Learned estimates of DFT results (not first-principles results)

We ran ML-r2SCAN on a neutral vacant Ga site (Va_Ga) in tetragonal Be3Zn3Ga2Fe8 (space group P-4m2) (Ga-rich) and found that its E_form is 1.80 eV.

We ran ML-r2SCAN on a neutral vacant Ni site (Va_Ni) in tetragonal CrNi6Sn (space group P4/mmm) (Ni-rich) and found that its E_form is 1.14 eV.

We ran ML-r2SCAN on a neutral vacant Rb site (Va_Rb) in hexagonal RbScO2 (space group P6122) (Rb-rich) and found that its E_form is 3.65 eV.

When a neutral vacant H site (Va_H) in orthorhombic Ga4Fe3Si2H9N12 (space group Pmn21) (H-rich) is calculated with ML-r2SCAN, the E_form is 1.01 eV.

We ran ML-r²SCANh on a neutral N vacancy in Ca4TaN4 (space group P-1) (N-rich) and found that its E_form is 3.80 eV.

When a neutral vacant Se site (Va_Se) in monoclinic SnTeSe3 (space group P21/c) (Se-rich) is calculated with ML-r²SCAN+rVV10, the E_form is 0.66 eV.

When a neutral vacant Si site (Va_Si) in tetragonal Ba2SiGa3Al4 (space group P-4m2) (Si-rich) is calculated with ML-r2SCAN, the E_form is 0.73 eV.

We ran ML-r²SCAN+rVV10 on a neutral vacant Si site (Va_Si) in triclinic Si10H12Cl2CuN4O2 (space group P-1) (Si-rich) and found that its E_form is 0.75 eV.

We ran ML-r2SCAN on a neutral vacant F site (Va_F) in Sr5(AsO4)3F apatite (F-rich) and found that its E_form is 5.35 eV.

When a neutral vacant Mg site (Va_Mg) in hexagonal MgNiGe (space group P-62m) (Mg-rich) is calculated with ML-r2SCAN, the E_form is 1.56 eV.

We ran ML-r²SCAN+rVV10 on a neutral Sb vacancy in Ca3SbN (space group P63/mmc) (Sb-rich) and found that its E_form is 4.33 eV.

When a neutral vacant Ga site (Va_Ga) in hexagonal U4Ga3 (space group P6/mmm) (Ga-rich) is calculated with ML-r2SCAN, the E_form is 2.17 eV.